Values estimated by a neural network for possibly hypothetical materials (not simulated directly):

When NaCdAlAs2 (110) [No. 36] (from the bulk band edges) is calculated with ML-DFT-HSE06, the valence band maximum below the vacuum level is 4.4 eV.